A fitted model's guesses for known or invented materials (not simulated directly)

| compound | space group | system | functional | remark | result |
|---|---|---|---|---|---|
| Ba/GaSb (110) contact | - | - | ML-r²SCAN | - | interfacial energy per unit area (γ_int) -2.39 J m⁻² |
| CuZn2AlSe4 | I-42m | interstitial H | an ML model of the study of a defect (r²SCAN, against HSE06's band edges, with one trapped carrier's self-interaction removed) | further charges may be stable | energy of formation of the defect with the Fermi energy at the gap centre, in the growth limit that favours it 1.99 eV |
| Y3Co2Ga3O12 | Ia-3d | (1 1 0) surface | ML-RPBE | - | chlorine adsorption energy calculated with the RPBE functional -1.07 eV |
| Ru (10-10)/1L arsenene | - | - | ML-r²SCAN+rVV10 with HSE06 band edges | this method failed a lab check | φ_Bn 0.96 eV |